Machine-learning estimates, not calculations

crystal & theory & remark & W_sep [J/m2] \\
\hline
film of SrHg(110) on LaBi(100) & ML-predicted r2SCAN+rVV10 & - & 1 \\
film of Hf3Te2(001) on Sb2S3(100) & ML-predicted r2SCAN+rVV10 & this method failed a lab check: work of separation & 0.27 \\